These calculated values have been blurred a little, so none is exact

1. monoclinic zirconia, Si–Y defect pair (Si_Zr–Y_Zr): approximate HSE (remark: some electrons of Si_Zr–Y_Zr(-3) may be the host's own; some electrons of Si_Zr(-2) may be the host's own) association energy (Fermi level at the conduction band minimum, positive = bound) 0.31 eV
2. cubic cobalt disilicide (Fm-3m), migration of the Zr_Co–V_Co pair, fluorite-type: approximate r²SCAN E_mig for 3D diffusion 2.68 eV
3. B4 zinc oxide, N–S defect pair (N_O–S_O): approximate HSE (remark: N_O–S_O(+4) may not be converged; N_O–S_O can rearrange into a lower defect) E(4+/3+) - E_VBM 0.24 eV
4. cassiterite (tin dioxide), F–vacancy defect pair (F_O–V_Sn): approximate HSE (remark: F_O–v_Sn(+2) can rearrange into a lower defect; the host may rearrange around F_O–v_Sn(+2); a lower state of F_O–v_Sn(+2) may be missing; the host may rearrange around F_O–v_Sn(+1); F_O–v_Sn can rearrange into a lower defect) E(2+/1+) - E_VBM 1.13 eV
5. 4H-silicon carbide, As–Ge defect pair (As_Si–Ge_Si): approximate HSE association energy ((As_Si-Ge_Si)^• formed from As_Si^• + Ge_Si^×, positive = bound) -0.24 eV
6. cubic nickel (Fm-3m), vacancy-mediated vanadium diffusion on the Ni sublattice, fcc: approximate r²SCAN E_mig for 3D diffusion 1.33 eV
7. cubic Y2O3 (Ia-3), Ge on Y's site next to a vacancy of O: approximate HSE (remark: some electrons of Ge_Y(-3) may be the host's own) association energy (Fermi level at the conduction band minimum, positive = bound) 1.84 eV
8. trigonal lanthanum oxide (P-3m1), Mg_i migration, hexagonal, charge state +2: approximate HSE (remark: The lowest form's or the saddle's largest moves, in the smaller cell and then in HSE06, add up to over 0.8 Å, so HSE06's value is less sure) migration energy for two-dimensional diffusion in the (0 0 1) plane 0.8 eV